# Machine-learning estimates for real and hypothetical materials

* Cl10Cs4F4Ho2In (I-4, #82): ML-HSE06 hybrid DFT (remark: 4f levels left out) estimated band gap 0.67 eV
* CsTbTe2 (R-3m, #166): ML-HSE06 hybrid DFT (remark: 4f levels left out) estimated band gap 1.86 eV
* InLaSr (P63/mmc, #194): ML-HSE06 hybrid DFT estimated band gap 0.00 eV
* Ba3O18SSe2Sn3 (P-43n, #218): ML-HSE06 hybrid DFT estimated band gap 4.14 eV
* Ag2AsBiSe4 (I-4, #82): ML-HSE06 hybrid DFT estimated band gap 1.02 eV
* Cr4FeCu3P4O4 (P2/m): ML-HSE06 hybrid DFT estimated band gap 0.00 eV
* RaLi2Mg5Ti4V12O45 (Cm): ML-HSE06 hybrid DFT estimated band gap 4.04 eV
* AcFeO4 (P-1, #2): ML-HSE06 hybrid DFT estimated band gap 2.62 eV
* Ge3MoN4 (P63, #173): ML-HSE06 hybrid DFT estimated band gap 1.23 eV
* Al2Ca9O38Sr26 (P3m1, #156): ML-HSE06 hybrid DFT estimated band gap 4.40 eV
* Ba3LiO21P3Ti5 (Cmc21, #36): ML-HSE06 hybrid DFT estimated band gap 4.13 eV
* Ge2Hg6Sb12Si3Sn (R32, #155): ML-HSE06 with spin-orbit coupling estimated band gap 0.00 eV
* Ba3N2OZn (P4/mmm, #123): ML-HSE06 hybrid DFT estimated band gap 1.25 eV
* BaGd2Mn3O10 (P4mm, #99): ML-HSE06 hybrid DFT estimated band gap 1.63 eV
* C4H4O3N2 (P212121, #19): ML-HSE06 hybrid DFT estimated band gap 4.58 eV
* F8Ga2Sn (C2/m, #12): ML-HSE06 hybrid DFT estimated band gap 4.90 eV
* Na4SiSe4 (P-62m): ML-HSE06 hybrid DFT estimated band gap 3.05 eV
* CuGaVS4 (Imma): ML-HSE06 hybrid DFT estimated band gap 0.05 eV
* Nd9BiO15 (P-1): ML-HSE06 hybrid DFT (remark: 4f levels left out) estimated band gap 4.05 eV
* Mg23TeY6 (Imm2, #44): ML-HSE06 hybrid DFT estimated band gap 0.00 eV
* Ag8F26InLaSe3 (P-1, #2): ML-HSE06 hybrid DFT estimated band gap 3.67 eV
* AuCl6Sb (R-3c, #167): ML-HSE06 hybrid DFT estimated band gap 1.61 eV
* CaO6Se2Tl2 (C2/m, #12): ML-HSE06 hybrid DFT estimated band gap 3.37 eV
* Ga2HfSe6Ti (Pnma, #62): ML-HSE06 hybrid DFT estimated band gap 1.11 eV
* F2O10Si4V3 (C2/m, #12): ML-HSE06 hybrid DFT estimated band gap 3.50 eV
* CaCoGaO5Sr (P212121, #19): ML-HSE06 hybrid DFT estimated band gap 2.69 eV
* Cs4GeS16Si3Y4 (P-1, #2): ML-HSE06 hybrid DFT estimated band gap 3.38 eV
* Ba3O2Rb2 (Pnma, #62): ML-HSE06 hybrid DFT estimated band gap 0.00 eV
* Ba5La2O2 (P4/mmm, #123): ML-GW (G0W0 from r2SCAN) estimated band gap 0.20 eV
* LaLi6Sb3 (R-3m, #166): ML-G0W0 with spin-orbit coupling estimated band gap 0.68 eV
* LiCaYCl6 (P-31c): ML-HSE06 hybrid DFT estimated band gap 6.46 eV
* Ge2In2O5 (P-3m1, #164): ML-HSE06+D3 estimated band gap 1.37 eV